# Predictions of a model fitted to DFT for materials that may not exist

* cubic SnTe(110) with a cubic antiperovskite K₃OI(100) overlayer: ML-r2SCAN+rVV10 interface dipole potential -2.66 eV
* cubic LiCl(100) with a cubic Ir(111) overlayer: ML-r2SCAN+rVV10 interface dipole potential 1.36 eV
* trigonal CaMg₂N₂(0001) with a PuBr3-type DyCl₃(010) overlayer: ML-r2SCAN+rVV10 interface dipole potential 0.60 eV
* orthorhombic La₂TiO₅(010) with a cubic Ca₃SnO(100) overlayer: ML-r2SCAN+rVV10 interface dipole potential 0.58 eV
* cubic BaO(100) with a tetragonal LaOF(001) overlayer: ML-r2SCAN+rVV10 interface dipole potential 1.81 eV
* cubic BP(111)B with a trigonal HfS₂(0001) overlayer, coincidence cell 2: ML-r2SCAN+rVV10 interface dipole potential 0.00 eV
* cubic SrS(100) with a trigonal Ta₂C(101̄0) overlayer: ML-r2SCAN+rVV10 interface dipole potential 2.02 eV
* Amm2 La4O4Se3(100) on I4/mmm Ba2PbO4(110): ML-r2SCAN+rVV10 interface dipole potential 0.06 eV
* Pm-3m TiRu(100) on R-3c NdAlO3(10-14): ML-r2SCAN+rVV10 interface dipole potential 0.30 eV
* hexagonal CaAgAs(101̄0) with a cubic PbF₂(111) overlayer: ML-r2SCAN+rVV10 interface dipole potential -0.10 eV
* monoclinic Zn₃Mo₂O₉(001) with a scheelite-type SrZnF₄(001) overlayer: ML-r2SCAN+rVV10 interface dipole potential 0.04 eV
* P-3m1 PtTe2(0001) on I41/amd CaCrO4(101): ML-r2SCAN+rVV10 interface dipole potential 0.10 eV
* Fm-3m KH(100) on C2/c Bi2Se3O10(100): ML-r2SCAN+rVV10 interface dipole potential -2.37 eV
* P42/mnm IrO2(100) on I-42d CuInTe2(110): ML-r2SCAN+rVV10 interface dipole potential 1.58 eV
* monoclinic BiS₂(110) with a β-Co(111) overlayer: ML-r2SCAN+rVV10 interface dipole potential 0.46 eV
* tetragonal BiOF(001) with a hexagonal ScTe(101̄1) overlayer, coincidence cell 2: ML-r2SCAN+rVV10 interface dipole potential -0.29 eV
* Pnma MgB4(101) on Fm-3m PbTe(100): ML-r2SCAN+rVV10 interface dipole potential -0.70 eV
* orthorhombic BaBr₂(100) with a 1T-PtTe₂(0001) overlayer: ML-r2SCAN+rVV10 interface dipole potential -0.11 eV
* P21/c La2SiO5(010) on F-43m InP(110): ML-r2SCAN+rVV10 interface dipole potential -1.12 eV
* cubic BaTe(100) with an orthorhombic KO(010) overlayer: ML-r2SCAN+rVV10 interface dipole potential -1.85 eV
* trigonal BaMg₂Sb₂(0001) with a C54 RuAl₂(001) overlayer: ML-r2SCAN+rVV10 interface dipole potential 1.13 eV
* palmierite-type Ba₃P₂O₈(0001) with a monoclinic ScTaO₄(010) overlayer: ML-r2SCAN+rVV10 interface dipole potential 1.83 eV
* P4/mmm MnPt(101) on P-3m1 HfS2(0001): ML-r2SCAN+rVV10 interface dipole potential -0.15 eV
* monoclinic TaON(100) with a rhombohedral Al₂O₃(0001) overlayer: ML-r2SCAN+rVV10 interface dipole potential -0.53 eV
* cubic InAs(110) with an orthorhombic K₂PtS₂(011) overlayer: ML-r2SCAN+rVV10 interface dipole potential -1.70 eV
* P-6m2 TaN(10-11) on R3m MoS2(0001): ML-r2SCAN+rVV10 interface dipole potential -0.63 eV
* cubic BP(110) with a hexagonal V₂AlC(0001) overlayer: ML-r2SCAN+rVV10 interface dipole potential -0.26 eV
* monoclinic AlGa₃N₄(010) [wurtzite (11-20)] with a cubic SrF₂(110) overlayer: ML-r2SCAN+rVV10 interface dipole potential -2.35 eV
* trigonal SrMg₂N₂(101̄1) with a hexagonal WN(101̄2) overlayer: ML-r2SCAN+rVV10 interface dipole potential 2.94 eV
* orthorhombic FeSi₂(010) with a H-phase Ti₂AlN(0001) overlayer: ML-r2SCAN+rVV10 interface dipole potential 0.20 eV
* Fm-3m MgSe(100) on I4/mmm Ca2ZnN2(001), fit 2: ML-r2SCAN+rVV10 interface dipole potential 2.22 eV
* rhombohedral MoS₂(0001) with a hexagonal Re(101̄0) overlayer: ML-r2SCAN+rVV10 interface dipole potential -0.10 eV